Machine-learning estimates for real and hypothetical materials (not calculations):

tetragonal Zn3TiSc2 (P4/mmm); ML-DFT-r2SCAN; shear modulus: 51 GPa
junction between SrxCa1−xSnO3 (x = 0.5) and SrxPb1−xZrO3 (x = 0.5), strained to BaSn0.5Ge0.5O3 (001); an ML model of a dielectric-dependent hybrid + spin-orbit coupling (remark: this method failed a lab check); electron barrier from the first layer into the second: 1.2 eV
monoclinic AlCdLa3S7 (C2/c); ML-DFT-r2SCAN; mean lattice thermal conductivity with one isotope of each element at 300 K by the Boltzmann equation in r2SCAN: 1.3 W/(m K)
orthorhombic C6H6N4PtS2 (P212121); ML-r2SCAN+rVV10; energy of formation: 0.0 eV per atom